compound	space group	case	method	result
trigonal Mg$_3$La$_3$Ge$_2$SbO$_{14}$	P321	-	ML-r2SCAN meta-GGA	pressure coefficient of the band gap dE_g/dP 41 meV/GPa
cubic WMgSrPbO$_6$	F$\bar{4}$3m	300 K	ML-r2SCAN meta-GGA	upper cut-off frequency enclosing 50% of the integrated spectral thermal conductivity κ(ω) 94 cm-1
orthorhombic TaCa$_3$As$_3$O	Pnma	-	ML-r2SCAN+rVV10	estimated bandgap volume deformation potential α$_V$ 1.36 eV
trigonal FeSr$_2$Ba$_2$F$_{11}$	P3$_2$	-	ML-r2SCAN+U	energy offset of the next same-spin conduction band 0.00 eV
hexagonal RuSnNi$_2$Mg$_2$YCa	P$\bar{6}$m2	-	ML-r2SCAN meta-GGA	Im ε$_{inter}$ at ħω = 2 eV 17.4
orthorhombic Al$_9$Ti$_{13}$Y$_6$	Pma2	-	ML-r2SCAN meta-GGA	magnetic moment 0.001 Bohr magnetons per atom
O3Te5Se	P31m	-	ML-r2SCAN+rVV10	volume per atom 23.3 A^3/atom
monoclinic Sn$_2$Ba$_5$N$_6$	C2/c	-	ML-r2SCAN meta-GGA	electron DOS effective mass 0.32 m₀
monoclinic C$_{22}$H$_{34}$N$_2$Ni$_2$S$_{20}$	C2/c	-	ML-r2SCAN+rVV10 shifted to the HSE06 gap	static refractive index n(0) 2.51
tetragonal AlPtIrNb	I$\bar{4}$m2	-	ML-r2SCAN meta-GGA	visible light transmittance of a 10 nm film 17.6 %
BaSm2Al2O7	I4/mmm	-	ML-r2SCAN meta-GGA	C$_{44}$ 116.6 GPa
Li2Ca3ZnSi2N6	C2/m	-	ML-r2SCAN shifted to the HSE06 gap	direct absorption onset at α = 10 μm⁻¹ 4.75 eV